Estimated by a model fitted to DFT

Within ML-HSE06 hybrid DFT, vanadium (V, which isn't a vacancy) on Si's site next to interstitial F in diamond cubic Si [Fd-3m] is found to have an association energy (isolated defects minus complex) for neutral pair from neutral constituents of 1.45 eV. Within ML-HSE06 hybrid DFT, the complex formed by a N dopant on an As site and a La dopant on a Ga site (N_As–La_Ga) in cubic GaAs is found to have an association energy (isolated defects minus complex) for E_F = E_v + E_g/2 of 0.75 eV. Within estimated HSE06 hybrid DFT, interstitial Cr next to interstitial H in h-BN [P63/mmc] is found to have an association energy (isolated defects minus complex) for Cr_i^{2+} + H_i^{1+} -> (Cr_i–H_i)^{3+} of -1.68 eV. Within estimated HSE06 hybrid DFT, the complex formed by a Cr interstitial defect and a P dopant on a Si site (Cr_i–P_Si) in sinoite (Si2N2O) (remark: shallow levels aren't counted) is found to have an ε(1+/2+) − E_v of 2.3 eV. Within ML-estimated HSE06 hybrid DFT, the complex formed by a Be interstitial defect and a C dopant on an O site (Be_i–C_O) in ferroelectric orthorhombic HfO2 is found to have an association energy (isolated defects minus complex) for neutral pair from neutral constituents of 4.69 eV. Within estimated HSE06 hybrid DFT, the complex formed by a Cr interstitial defect and substitutional Se (Cr_i–Se_C) in C [#227] (remark: shallow levels aren't counted) is found to have an ε(1+/2+) − E_v of 1.94 eV. Within ML-HSE06 hybrid DFT, the complex formed by a W dopant on a Ga site and a Nb dopant on an In site (W_Ga–Nb_In) in InGaZnO4 [#10] (long-range-ordered alloy) is found to have an association energy (isolated defects minus complex) for p-type limit, E_F = E_v of -1.36 eV. The As–vacancy pair moving on the O sublattice in zircon-type ZrSiO4 (q = +1) was studied in ML-estimated HSE06 hybrid DFT, where its migration barrier equals 2.69 eV. Within surrogate HSE06 hybrid DFT, the complex formed by the Zr vacancy and a S dopant on an O site (V_Zr–S_O) in ordered Hf0.5Zr0.5O2 [#7] (long-range-ordered alloy) is found to have an association energy (isolated defects minus complex) for S_O^{4+} + V_Zr^{0} -> (S_O–V_Zr)^{4+} of 7.31 eV. Within estimated HSE06 hybrid DFT, Se on O's site next to W on Ga's site in β-Ga2O3 [C2/m] (remark: shallow levels aren't counted) is found to have an E_c − ε(0/1+) of 0.76 eV. The complex formed by the S vacancy and a Nb dopant on a Mo site (V_S–Nb_Mo) in molybdenite (MoS2) [#194] was studied in estimated HSE06 hybrid DFT (remark: shallow levels aren't counted), where its ε(2−/1−) − E_v equals 1.34 eV. Y on La's site next to Zn on Al's site in rhombohedral LaAlO3 [R-3c] was studied in ML-HSE06 hybrid DFT, where its association energy (isolated defects minus complex) for Y_La^{0} + Zn_Al^{1-} -> (Y_La–Zn_Al)^{1-} equals 0.06 eV. Within ML-predicted HSE06 hybrid DFT, the complex formed by a C dopant on an Al site and a Be dopant on an Al site (C_Al–Be_Al) in corundum (Al2O3) is found to have an association energy (isolated defects minus complex) for p-type limit, E_F = E_v of -0.04 eV. Within surrogate HSE06 hybrid DFT, the complex formed by a Lu dopant on an In site and a Cd dopant on an In site (Lu_In–Cd_In) in zinc blende InP [#216] is found to have an association energy (isolated defects minus complex) for p-type limit, E_F = E_v of 0.01 eV. Within ML-predicted HSE06 hybrid DFT, the complex formed by a Pd dopant on a C site and a B dopant on a C site (Pd_C–B_C) in 3C-SiC (remark: shallow levels aren't counted) is found to have an ε(0/1+) − E_v of 1.09 eV. Fe migration by the interstitial mechanism in BeO [P63mc] (wurtzite, charge +2) was studied in ML-predicted r2SCAN meta-GGA, where its migration barrier equals 1.68 eV. The complex formed by a Nb dopant on a Zr site and a Mn dopant on a Zr site (Nb_Zr–Mn_Zr) in monoclinic ZrO2 [#14] was studied in ML-predicted HSE06 hybrid DFT, where its association energy (isolated defects minus complex) for Mn_Zr^{1-} + Nb_Zr^{1+} -> (Mn_Zr–Nb_Zr)^{0} equals 0.33 eV. Within ML-estimated HSE06 hybrid DFT, the complex formed by a Zn dopant on a Si site and a S dopant on an O site (Zn_Si–S_O) in low quartz (SiO2) (remark: shallow levels aren't counted) is found to have an ε(2−/1−) − E_v of 4.3 eV. The complex formed by a Mg dopant on a Sn site and a Ga dopant on a Sn site (Mg_Sn–Ga_Sn) in rutile SnO2 was studied in ML-HSE06 hybrid DFT, where its association energy (isolated defects minus complex) for neutral pair from neutral constituents equals 1.05 eV. Within surrogate HSE06 hybrid DFT, the complex formed by a C dopant on an O site and a B dopant on a Ge site (C_O–B_Ge) in α-quartz GeO2 is found to have an association energy (isolated defects minus complex) for B_Ge^{0} + C_O^{2+} -> (B_Ge–C_O)^{2+} of 3.79 eV. B on Ge's site next to interstitial F in diamond-cubic Ge [Fd-3m] was studied in ML-HSE06 hybrid DFT, where its association energy (isolated defects minus complex) for E_F = E_v + E_g/2 equals 0.21 eV. Within surrogate HSE06 hybrid DFT, the complex formed by a Na interstitial defect and a Mg dopant on a Ti site (Na_i–Mg_Ti) in anatase (TiO2) (remark: shallow levels aren't counted) is found to have an ε(1+/2+) − E_v of 0.7 eV. Within surrogate HSE06 hybrid DFT, Ga on Mg's site next to Sn on Mg's site in MgO [Fm-3m] (remark: shallow levels aren't counted) is found to have an ε(1−/1+) − E_v of 5.56 eV. Within estimated HSE06 hybrid DFT, the complex formed by a Re dopant on a Ga site and a Ca dopant on a Ga site (Re_Ga–Ca_Ga) in hexagonal GaN (remark: shallow levels aren't counted) is found to have an ε(1−/0) − E_v of 2.98 eV. The Ta–vacancy pair moving on the La sublattice in hexagonal La2O3 (q = -1) was studied in ML-estimated r2SCAN meta-GGA, where its migration barrier equals 2.42 eV. The complex formed by a H interstitial defect and a Hf dopant on a Ca site (H_i–Hf_Ca) in fluorite CaF2 was studied in surrogate HSE06 hybrid DFT, where its association energy (isolated defects minus complex) for neutral pair from neutral constituents equals 3.5 eV.